Estimates from a network trained on simulations for possibly hypothetical materials (not simulated directly):

[ML-r²SCAN] Mg1 Nb2 Ni1 Pt2 Ta2 (P3): plasma energy = 2.48 eV
[ML-r²SCAN+rVV10] 2L-Fe3S4 (remark: this method failed a lab check): reversible work of separation per unit interface area = 0.381 J/m²